Estimated by a model fitted to DFT

| compound | system | theory | remark | result |
|---|---|---|---|---|
| β-Si3N4 | nearest-neighbour pair of the C interstitial and one O atom in place of a host N atom | ML-HSE06 | shallow levels aren't counted | +2/+1 ionization level above the VBM 0.62 eV |
| wurtzite GaN | extra F atom between lattice sites and one Cu atom in place of a host Ga atom on neighbouring sites | ML-HSE06 | shallow levels aren't counted | -1/-2 level relative to the VBM 1.69 eV |